Estimates for ideal, clean interfaces

Formula  Functional  Remark  Work of separation [J/m2]
P42/mnm NiF2 (110) with a Fm-3m Co2FeAl (100) overlayer  ML-predicted r2SCAN+rVV10  this method failed a lab check: work of separation  1
Fd-3m LiZn (111) with a Pm-3m TiTc (100) overlayer  ML-predicted r2SCAN+rVV10  -  2.63
I4/mmm Na4OI2 (001) with a Cmcm YGe (111) overlayer  ML-predicted r2SCAN+rVV10  this method failed a lab check: work of separation  0.42
P42/mnm IrO2 (100) with a Cmcm BaPd (010) overlayer  ML-predicted r2SCAN+rVV10  -  2.31
P42/mnm MoO2(100) on R-3 SbI3(01-12)  ML-predicted r2SCAN+rVV10  this method failed a lab check: work of separation  0.19
Pm-3n V3Si (110) with a Pm-3m HfRu (100) overlayer  ML-predicted r2SCAN+rVV10  -  5.3
I-42m Cu2ZnGeSe4 (101) with an I41/a CaWO4 (112) overlayer  ML-predicted r2SCAN+rVV10  -  0.52
P3121 Se (10-10) with an I-4 BAsO4 (100) overlayer  ML-predicted r2SCAN+rVV10  -  0.22